Machine-learning estimates, not calculations

Compound, Space group, System, Functional, Remark, Result
HfO2, Pca21, "S on O's site next to interstitial vanadium (V, which isn't a vacancy)", ML-HSE06 hybrid DFT, -, "complex binding energy (S_O (q = +4) + vanadium_i (q = +3) -> (S_O–vanadium_i) (q = +7), energy released on pairing) -1.59 eV"
α-Al2O3, -, La_Al substitution paired with interstitial copper, ML-estimated HSE06, shallow levels aren't counted, location of ε(+2/+1) above the valence band edge 2.81 eV
zinc-blende BN, -, In_B substitutional defect and substitutional Ga on the B site side by side, ML-predicted HSE06, shallow levels aren't counted, +1/0 thermodynamic level (from VBM) 0.56 eV
"Hf0.5Zr0.5O2 in hafnia's polar orthorhombic form, with Hf and Zr in alternate (001) planes", -, N on O's site next to interstitial O, ML-predicted HSE06, shallow levels aren't counted, E_C − ε(+1/-1) 3.02 eV
orthorhombic Si2N2O, -, one O atom in place of a host N atom and one Li atom in place of a host Si atom on neighbouring sites, ML-predicted HSE06, -, binding energy of the complex formed via Li_Si(0) + O_N(+1) → Li_Si–O_N(+1) 1.76 eV
wurtzite ZnO, -, B on Zn's site next to P on O's site, ML-estimated HSE06, -, binding energy (attraction positive) for B_Zn(+1) + P_O(0) → B_Zn–P_O(+1) 0.98 eV
4H-SiC, -, P on Si's site next to interstitial Mn, estimated HSE06, shallow levels aren't counted, (+1/0) level measured from the valence band maximum 2.69 eV
silicon, -, nearest-neighbor pair of a N interstitial and a Zn_Si substitution, estimated HSE06, -, binding energy for Zn_Si(-1) + N_i(0) → Zn_Si–N_i(-1) 1.57 eV
rutile (TiO2), -, As_O substitution next to Sb on the Ti site, ML-HSE06, shallow levels aren't counted, ε(+4/+2) − E_V 1.75 eV
zinc-blende GaP, -, arsenic on the gallium site paired with iron at a gallium site, estimated HSE06, -, fixed-charge binding energy (q = +1) 0.79 eV
bulk 2H-MoS2, -, complex of Ta at a site normally held by Mo and the Ti_Mo substitutional defect at nearest-neighbour separation, ML-predicted HSE06, -, fixed-charge binding energy for Ta_Mo(-1) + Ti_Mo(0) → Ta_Mo–Ti_Mo(-1) -0.04 eV
alpha-quartz SiO2, P3221, Cd_Si substitution beside Cd substituting for Si, ML-estimated HSE06, -, binding energy when E_F lies at mid-gap -1.71 eV
β-trisilicon tetranitride, -, pair made of Cd incorporated on the Si sublattice and a vanadium interstitial, surrogate hybrid DFT (HSE06), shallow levels aren't counted, transition level above valence band (+1/0) 0.77 eV
quartz-type GeO2, -, Sr_Ge-Ni_i pair, estimated HSE06, shallow levels aren't counted, 0/-1 ionization level above the VBM 3.51 eV
β-Ga2O3, -, diffusing Al interstitials carrying total charge +1, ML-predicted r2SCAN, -, migration enthalpy 1.19 eV
cubic BAs, F-43m, Ti_B-Zr_B complex, ML-HSE06, -, binding energy associated with Ti_B(0) + Zr_B(+1) → Ti_B–Zr_B(+1) 0.15 eV
zinc-blende GaAs, -, F substituting for As immediately neighbouring P on the As sublattice, ML-predicted HSE06, -, fixed-charge binding energy for F_As(+2) + P_As(0) → F_As–P_As(+2) 0.11 eV
monoclinic ZrO2, P21/c, "nearest-neighbor pair of an extra, interstitial fluorine atom and an extra, interstitial copper atom", ML-HSE06, shallow levels aren't counted, ε(+1/0) referenced to the valence band edge 2.56 eV
rhombohedral LaAlO3, R-3c, complex of F occupying one O site and B substituting for Al at nearest-neighbour separation, surrogate HSE06, shallow levels aren't counted, thermodynamic +2/+1 level above the valence band 0.31 eV
wurtzite AlN, -, defect pair of Si incorporated on the N sublattice and vanadium in an interstitial position, ML-estimated HSE06 hybrid DFT, -, "complex binding energy (Si_N^2+ + vanadium_i^3+ ⇌ (Si_N-vanadium_i)^5+, positive if bound) -0.69 eV"
MgO, Fm-3m, Fe on Mg's site next to Sc on Mg's site, ML-predicted HSE06, shallow levels aren't counted, ε(+2/+1) above the valence band maximum 2.92 eV
rutile SnO2, -, phosphorus at an oxygen site paired with a vacant oxygen site, estimated HSE06, shallow levels aren't counted, ε(+3/+2) − E_V 1.27 eV
wurtzite GaN, -, substitutional Zr on the Ga sublattice next to interstitial Cl, estimated HSE06, -, Fermi-level-dependent binding energy at mid-gap -0.09 eV
cuprite Cu2O, -, Sc_Cu-Si_Cu complex, ML-HSE06, -, "energy lowering upon pairing, Sc_Cu(+1) + Si_Cu(0) → Sc_Cu–Si_Cu(+1) 0.72 eV"
cubic Y₂O₃, -, vanadium in an interstitial position neighboring an oxygen self-interstitial, estimated HSE06, -, "E_bind ((Oᵢ–vanadiumᵢ)′ formed from Oᵢ′′ + vanadiumᵢ•, > 0 is attractive) 0.82 eV"
Ta, -, "P(Ta) diffusing via V(Ta), bcc", ML-estimated r2SCAN, -, kinetic barrier to long-range diffusion 1.08 eV